# Predictions of a model fitted to DFT for materials that may not exist (not calculations)

ML-HSE run on Li4GeO4 (Cmcm), C dopant on an O site (CO) (remark: further charges may be stable) finished: (0/-1) thermodynamic transition level above the valence band edge = 4.12 eV
ML-r²SCAN run on PrY3O6 (C2), neutral O vacancy defect (VO), O-rich finished: defect formation enthalpy ΔHf = 6.84 eV
ML-r²SCAN run on AlGaAs2 (110)–iron monostannide interface finished: interfacial energy per unit area (γ_int) = 1.49 J m⁻²
ML-r2SCAN+rVV10 run on zirconium nitride (110)–titanium aluminide (101) interface (remark: this method failed a lab check) finished: work of separation W_sep = 3.36 J m⁻²
ML-r2SCAN+rVV10 run on SrPrAgSe8S (Pnma) finished: effective mass of a hole (m*h) = 0.97 m₀
ML-DD-RSH-CAM run on GaAl2N3 (Cc), Mg on Ga's site (remark: further charges may be stable) finished: (0/-1) thermodynamic transition level above the valence band edge = 1.22 eV
ML-r²SCAN run on Mo3Cr gate electrode on a-ZrO2 (remark: a learned potential made the glass; this method failed a lab check) finished: eWF = 4.00 eV
ML-r2SCAN with HSE06 band edges run on Ba2Bi2O5 (P2_1/c), La dopant on a Ba site (LaBa), in the growth that favours it most (remark: further charges may be stable) finished: ΔHf (EF = E_VBM + Eg/2) = -0.36 eV